{"compound": "Ca3C3Br2", "space_group": "Cmcm", "system": "(010) surface", "method": "ML-r²SCAN", "surface energy γ [J m⁻²]": 0.4}
{"compound": "KAlS2 (311)", "space_group": "C2/c, monoclinic", "method": "ML-r2SCAN+rVV10", "surface energy γ [J m⁻²]": 0.4}